These calculated values have been blurred a little, so none is exact

formula & symmetry & case & theory & binding energy of the complex (isolated defects minus complex) for Fermi energy at the conduction band edge [eV] \\
\hline
HfO2 & Pca21 & C on O's site next to Zr on Hf's site & approximate hybrid DFT (HSE06) & -0.63 \\